Machine-learning estimates:

Calculations on amorphous MgSeS (atomic ratio Mg:Se:S = 32:37:31) with ML-r2SCAN+rVV10 (remark: a learned potential made the glass) yield a ΔE<sub>form</sub> of -0.85 eV/atom.
With ML-r2SCAN+rVV10, we obtain for amorphous CN (atomic ratio C:N = 82:18, 2.171 g/cc) (remark: a learned potential made the glass) a ΔE<sub>form</sub> of 0.31 eV/atom.
With ML-r2SCAN+rVV10, we obtain for amorphous Si61Sr16Al12K11 oxide (remark: a learned potential made the glass) a ΔE<sub>form</sub> of -3.05 eV/atom.
With ML-r2SCAN, we obtain for amorphous Cu62Si32P6 (remark: a learned potential made the glass) a ΔE<sub>form</sub> of 0.08 eV/atom.
Calculations on amorphous In<sub>30</sub>Zn<sub>8.2</sub>Sn<sub>2.9</sub>O<sub>58.9</sub> with ML-r2SCAN+rVV10 (remark: a learned potential made the glass) yield a ΔE<sub>form</sub> of -1.73 eV/atom.
Calculations on non-crystalline Co55B18P27 (at.%) with ML-r2SCAN (remark: a learned potential made the glass) yield a ΔE<sub>form</sub> of -0.18 eV/atom.
Calculations on amorphous Fe64B18C9Mg9 with ML-r2SCAN (remark: a learned potential made the glass) yield a ΔE<sub>form</sub> of 0.10 eV/atom.
With ML-r2SCAN+rVV10, we obtain for amorphous SiB<sub>3.2</sub>C<sub>3.1</sub>N<sub>2.7</sub> (2.803 g/cc) (remark: a learned potential made the glass) a ΔE<sub>form</sub> of -0.25 eV/atom.
With ML-r2SCAN+rVV10, we obtain for amorphous Y50Nb44Hf6 oxide (remark: a learned potential made the glass) a ΔE<sub>form</sub> of -3.43 eV/atom.
With ML-r2SCAN+rVV10, we obtain for amorphous B–Si–O (24.7 at.% B, 12.7 at.% Si and 62.5 at.% O) (remark: a learned potential made the glass) a ΔE<sub>form</sub> of -2.68 eV/atom.
Calculations on amorphous Si–Sr–B–Al–O (24.5 at.% Si, 6.9 at.% Sr, 3.6 at.% B, 1.5 at.% Al and 63.5 at.% O) with ML-r2SCAN+rVV10 (remark: a learned potential made the glass) yield a ΔE<sub>form</sub> of -3.03 eV/atom.
With ML-r2SCAN+rVV10, we obtain for amorphous GeTeSe (atomic ratio Ge:Te:Se = 31:32:37) (remark: a learned potential made the glass) a ΔE<sub>form</sub> of -0.07 eV/atom.